Learned estimates of DFT results (not calculations):

Calculations on BaSrGaSbO₆ (F4̄3m) with ML-r2SCAN+rVV10 yield a mh* of 1.97 mₑ.
Calculations on the (101) surface of LiAgAl₂S₄ (I4̄) (from the bulk band edges) with ML-DFT-HSE06 yield an E_vac − E_VBM of 6.86 eV.
With ML-DFT-r2SCAN, we obtain for a-Zr-Ti-Si-O (cation ratio Zr:Ti:Si = 78:16:6) (remark: a learned potential made the glass) a static relative permittivity of 22.9.
Calculations on gold hopping between interstitial positions in SrAu₁₀In₂ (Fmmm) (path: the easiest) with ML-r2SCAN on a learned potential's paths yield a migration barrier of 0.25 eV.